Estimates, from a fitted model

# ML-estimated bulk modulus B [GPa]; ML-estimated melting point [K]; ML-estimated Debye θ [K]
SrFeBi: 44 1315 190
GaClO: 32 1004 280
Ba₄La₂B₆H₆O₁₃: 57 1285 340
Na₅TlO₄: 53 1183 340
NaLaO2 (R-3m): 77 2026 380
MnSi₄: 140 1364 730
RbCoAs: 26 1079 180
YMn5O6: 130 1806 460
RbP₃O₈: 30 919 350
Ba3Si2Te4: 29 1408 170
H₁.₉F₀.₁: 1.7 42.1 170
KPS: 18 814 230
Hf₅CoAs₃: 150 2257 300
Zn₁₀.₆₃Co₀.₉₃₆Ni₁.₄₀₄: 110 990 350
BaNiGe2O6: 90 1706 380
ScTiO3: 180 2331 580